At the ML-HSE06 with spin–orbit coupling level, the interface of GaAs1−xSbx (x = 0.125) with Si1−xGex (x = 0.5), strained to InP (001) (remark: this method failed a lab check) shows a valence-band edge of the first layer above that of the second layer of -0.10 eV.